Machine-learning estimates, not calculations

crystal	symmetry	system	functional	result
bixbyite In$_2$O$_3$	Ia$\bar{3}$, no. 206	defect pair of In-site Sc and a vanadium interstitial defect	ML-estimated hybrid DFT (HSE06)	complex binding energy (Fermi level at the host's own trapped hole's level, energy cost of separating the pair) 0.06 eV
anatase TiO$_2$	-	La-Nb pair (La$_{Ti}$–Nb$_{Ti}$)	ML-hybrid DFT (HSE06)	complex binding energy ((La$_{Ti}$-Nb$_{Ti}$)$^{3+}$ formed from La$_{Ti}^{2+}$ + Nb$_{Ti}^{+}$, energy cost of separating the pair) -0.15 eV
wurtzite AlN	P63mc	Zn on Al's site next to interstitial C	ML-hybrid DFT (HSE06)	complex binding energy (E$_F$ at midgap, energy cost of separating the pair) 0.75 eV
c-BAs	-	Sr-Be pair (Sr$_{B}$–Be$_{i}$)	ML-predicted hybrid DFT (HSE06)	complex binding energy (E$_F$ at the VBM, energy cost of separating the pair) 0.61 eV
monoclinic Ga$_2$O$_3$	-	P-Zr pair (P$_{O}$–Zr$_{Ga}$)	ML-estimated hybrid DFT (HSE06)	complex binding energy (neutral pair from neutral constituents, energy cost of separating the pair) 1.68 eV
low quartz (SiO$_2$)	-	Al-Se pair (Al$_{Si}$–Se$_{O}$)	ML-predicted hybrid DFT (HSE06)	complex binding energy ((Al$_{Si}$-Se$_{O}$)$^{2+}$ formed from Al$_{Si}^{0}$ + Se$_{O}^{2+}$, energy cost of separating the pair) 3.24 eV
GaN	-	Te-W pair (Te$_{N}$–W$_{Ga}$)	ML-hybrid DFT (HSE06)	complex binding energy (E$_F$ at midgap, energy cost of separating the pair) -0.39 eV
GaAs	-	Si-Ni pair (Si$_{Ga}$–Ni$_{i}$)	ML-predicted hybrid DFT (HSE06)	complex binding energy ((Si$_{Ga}$-Ni$_{i}$)$^{+}$ formed from Si$_{Ga}^{+}$ + Ni$_{i}^{0}$, energy cost of separating the pair) 0.1 eV